# Values estimated by a neural network (not calculations)

Cmcm HfSi2(010) on Pm-3m LiTl(100) | ML-r2SCAN+rVV10 (remark: this method failed a lab check) | interface separation energy: 2.12 J/m²
HgO in P63mc | ML-r2SCAN+rVV10 | mean linear CTE at 300 K: 5.8 ppm/°C